Machine-learning estimates, not calculations

crystal; method; remark; result
Y2C3(100) (I-43d) with a Co(10-10) (P6_3/mmc) overlayer; estimated r2SCAN+rVV10; -; work of interfacial separation 2.56 J/m²
Fd-3m LaMg2(111) on Pnma SnSe(100); estimated r2SCAN+rVV10; this method failed a lab check: work of separation; work of interfacial separation 1.4 J/m²
FeNi3(100) (Pm-3m) with an In(110) (I4/mmm) overlayer; estimated r2SCAN+rVV10; -; work of interfacial separation 2.58 J/m²
Zr(0001) (P6_3/mmc) with a PdCoO2(01-12) (R-3m) overlayer; estimated r2SCAN+rVV10; -; work of interfacial separation 4.37 J/m²
V2AlC(0001) (P6_3/mmc) with a Na(111) (Im-3m) overlayer; estimated r2SCAN+rVV10; -; work of interfacial separation 1.48 J/m²
Fd-3m Ti2C(111) on Fm-3m Ca(111); estimated r2SCAN+rVV10; -; work of interfacial separation 2.26 J/m²
P6/mmm YbSi2(10-11) on P63/mcm Zr5Ge3(10-10); estimated r2SCAN+rVV10; -; work of interfacial separation 2.54 J/m²
Ru(10-10) (P6_3/mmc) with a ThRh3(110) (Pm-3m) overlayer; estimated r2SCAN+rVV10; -; work of interfacial separation 4.63 J/m²
CsCl(110) (Pm-3m) with a Ba3P4(110) (Fdd2) overlayer; estimated r2SCAN+rVV10; -; work of interfacial separation 0.52 J/m²
Pm-3m ZrRh3(110) on Im-3m K(100); estimated r2SCAN+rVV10; -; work of interfacial separation 1.36 J/m²
MoS2(0001) (P6_3/mmc) with an Ir(111) (Fm-3m) overlayer; estimated r2SCAN+rVV10; this method failed a lab check: work of separation; work of interfacial separation 1.39 J/m²
Pm-3m NbRh3(100) on I-4 Zr3Te(100); estimated r2SCAN+rVV10; -; work of interfacial separation 4.03 J/m²
P42/nmc Nb4O5(201) on Pm-3m Ba3SnO(111); estimated r2SCAN+rVV10; -; work of interfacial separation 1.67 J/m²
PbTe(100) (Fm-3m) with a Ti3AlC(100) (Pm-3m) overlayer; estimated r2SCAN+rVV10; this method failed a lab check: work of separation; work of interfacial separation 1.55 J/m²
TaNi2(001) (I4/mmm) with a Ti2N(210) (P4_2/mnm) overlayer; estimated r2SCAN+rVV10; -; work of interfacial separation 4.09 J/m²
TaN(11-20) (P-6m2) with an YGe(010) (Cmcm) overlayer; estimated r2SCAN+rVV10; -; work of interfacial separation 2.97 J/m²
I4/mmm Pt2Si(100) on Pmmn RuB2(001); estimated r2SCAN+rVV10; -; work of interfacial separation 3.62 J/m²
NbRu(101) (P4/mmm) with a V6Si5(011) (Ibam) overlayer; estimated r2SCAN+rVV10; -; work of interfacial separation 4 J/m²
CoGa(110) (Pm-3m) with a Mo2C(010) (Pbcn) overlayer; estimated r2SCAN+rVV10; -; work of interfacial separation 3.71 J/m²
Pm-3m TaIr3(110) on P63/mmc Ru(0001); estimated r2SCAN+rVV10; -; work of interfacial separation 4.99 J/m²
PrOBr(001) (P4/nmm) with a CsPbCl3(100) (Pm-3m) overlayer; estimated r2SCAN+rVV10; -; work of interfacial separation 0.31 J/m²
KInTe2(110) (I4/mcm) with a PdTe(10-10) (P6_3/mmc) overlayer; estimated r2SCAN+rVV10; this method failed a lab check: work of separation; work of interfacial separation 0.62 J/m²
YbIn(100) (Pm-3m) with a Nb2AlC(0001) (P6_3/mmc) overlayer; estimated r2SCAN+rVV10; -; work of interfacial separation 3.34 J/m²
La(111) deposited on ilmenite-structured MgTiO3(0001); estimated r2SCAN+rVV10; this method failed a lab check: a work of adhesion's change between two substrates; work of separation (WoS) 1.38 J/m²
LaRh2(111) (Fd-3m) with a Ti2GaC(0001) (P6_3/mmc) overlayer; estimated r2SCAN+rVV10; -; work of interfacial separation 3.14 J/m²
BaF2(110) (Fm-3m) with a Ba2ZnN2(110) (I4/mmm) overlayer; estimated r2SCAN+rVV10; -; work of interfacial separation 0.51 J/m²
AgAlTe2(101) (I-42d) with a CdTe(100) (F-43m) overlayer; estimated r2SCAN+rVV10; -; work of interfacial separation 0.46 J/m²
PdTe(10-10) (P6_3/mmc) with a TaRu(110) (P4/mmm) overlayer; estimated r2SCAN+rVV10; -; work of interfacial separation 2.94 J/m²
I4/mmm TaNi2(110) on I4/m Ga2Te5(100); estimated r2SCAN+rVV10; this method failed a lab check: work of separation; work of interfacial separation 2.05 J/m²
TiSb2(110) (I4/mcm) with a ThN(100) (Fm-3m) overlayer; estimated r2SCAN+rVV10; -; work of interfacial separation 1.63 J/m²
BaSnO3(100) (Pm-3m) with a TiO(201) (C2/m) overlayer; estimated r2SCAN+rVV10; this method failed a lab check: work of separation; work of interfacial separation 3.19 J/m²
I4/mcm Cr5B3(101) on Fd-3m Fe3O4(110); estimated r2SCAN+rVV10; -; work of interfacial separation 3.81 J/m²